Surrogate-model predictions

With surrogate r2SCAN+rVV10, we obtain for the rhombohedral PdCoO2 (0001)/tetragonal MoO2 (100) interface a work of interfacial separation of 2.51 J/m². With surrogate r2SCAN+rVV10, we obtain for the cubic SrZrO3 (100)/cubic LiCl (100) interface a work of interfacial separation of 0.69 J/m².